Machine-learning estimates, not calculations

A substitutional Zn impurity at the Si site complexed with the H interstitial in quartz (silicon(IV) oxide) in P3_221 was studied in surrogate HSE06 hybrid DFT, where its binding energy Eb (Zn_{Si}′′ + H_{i}′ → (Zn_{Si}–H_{i})′′′, positive = bound) equals -1.29 eV.
Within surrogate HSE06 hybrid DFT, a substitutional Pt impurity at the C site complexed with the N interstitial in 4H-carborundum (remark: shallow levels aren't counted) is found to have a (3+/2+) charge transition level below the CBM of 2.7 eV.